Estimated by a model fitted to DFT

At the estimated r2SCAN+rVV10 level, cubic LaRh$_2$(100) on a cubic K$_3$OI(100) substrate (remark: this method failed a lab check: work of separation) shows a separation work of 1.73 J/m^2. At the estimated r2SCAN+rVV10 level, Fm-3m ScS(100) on Pnma BaH2(100) (remark: this method failed a lab check: work of separation) shows a separation work of 0.91 J/m^2. According to estimated r2SCAN+rVV10, cubic Cr$_3$Si(100) on an orthorhombic PtGe$_2$(101) substrate has a separation work of 3.73 J/m^2. At the estimated r2SCAN+rVV10 level, Fd-3m LaRh2(111) on Cmcm ScGe(010) shows a separation work of 2.14 J/m^2. At the estimated r2SCAN+rVV10 level, trigonal GeO$_2$(01$\bar{1}$1) on a cubic K$_2$Te(110) substrate shows a separation work of 1.24 J/m^2. According to estimated r2SCAN+rVV10, orthorhombic Pd$_7$Se$_4$(010) on a cubic Ti$_3$AlC(110) substrate has a separation work of 4.9 J/m^2. At the estimated r2SCAN+rVV10 level, cubic Fe$_3$O$_4$(100) on a tetragonal SnF$_4$(001) substrate (remark: this method failed a lab check: work of separation) shows a separation work of 0.98 J/m^2. At the estimated r2SCAN+rVV10 level, hexagonal AuSn(0001) on a cubic Cs(110) substrate shows a separation work of 0.93 J/m^2. According to estimated r2SCAN+rVV10, orthorhombic BaCeO$_3$(001) on a cubic ScAuSn(110) substrate has a separation work of 2 J/m^2. According to estimated r2SCAN+rVV10, cubic Co$_2$MnSi(211) on a hexagonal YCu$_5$(10$\bar{1}$0) substrate has a separation work of 3.57 J/m^2. According to estimated r2SCAN+rVV10, cubic ScPt(111) on a tetragonal Ga$_2$Te$_5$(101) substrate (remark: this method failed a lab check: work of separation) has a separation work of 2.06 J/m^2. According to estimated r2SCAN+rVV10, tetragonal TiAlN$_2$(110) [rock salt (100)] on a tetragonal TiAl(001) substrate has a separation work of 2.97 J/m^2. At the estimated r2SCAN+rVV10 level, cubic SrMg(110) on a cubic CdTe(110) substrate (remark: this method failed a lab check: work of separation) shows a separation work of 1.22 J/m^2. According to estimated r2SCAN+rVV10, orthorhombic TaNi$_3$(001) on an orthorhombic Sc$_2$Se$_3$(001) substrate (remark: this method failed a lab check: work of separation) has a separation work of 1.59 J/m^2. According to estimated r2SCAN+rVV10, orthorhombic Ca$_2$Ge(001) on an orthorhombic ZnO$_2$H$_2$(001) substrate has a separation work of 1.5 J/m^2. At the estimated r2SCAN+rVV10 level, Ia-3 Dy2O3(110) on P2/c ScNbO4(110) shows a separation work of 2.77 J/m^2. According to estimated r2SCAN+rVV10, monoclinic InTaO$_4$(110) on an orthorhombic RbO(001) substrate has a separation work of 0.42 J/m^2. At the estimated r2SCAN+rVV10 level, cubic CuCl(110) on a cubic AlP(110) substrate shows a separation work of 1.36 J/m^2. At the estimated r2SCAN+rVV10 level, orthorhombic IrSi(011) on a monoclinic SrSiO$_3$(11$\bar{1}$) substrate (remark: this method failed a lab check: work of separation) shows a separation work of 0.88 J/m^2. At the estimated r2SCAN+rVV10 level, orthorhombic SrRuO$_3$(100) on a cubic Al(111) substrate shows a separation work of 2.54 J/m^2. At the estimated r2SCAN+rVV10 level, tetragonal HfO2(100) with a cubic Cs2PtCl6(110) overlayer shows a separation work of 0.42 J/m^2. According to estimated r2SCAN+rVV10, cubic TiC(100) on a cubic Co(100) substrate has a separation work of 3.52 J/m^2. At the estimated r2SCAN+rVV10 level, Be(0001) on a MoN-terminated MoN(11$\bar{2}$0) (δ-MoN type) substrate (remark: this method has passed no lab check, and failed one on pairs that react) shows an ideal work of separation (W$_{sep}$) of 3.27 J/m^2. According to estimated r2SCAN+rVV10, hexagonal HfB$_2$(10$\bar{1}$1) on a cubic PbTe(100) substrate (remark: this method failed a lab check: work of separation) has a separation work of 1.53 J/m^2.